## Cu2NiSi (I-4m2), (105) surface
ML-r²SCAN results
work function: 4.82 eV

## ML PdS<sub>2</sub> supported on Ti (10-11)
ML-r2SCAN+rVV10 results
unrelaxed work of adhesion: 7.37 J m⁻²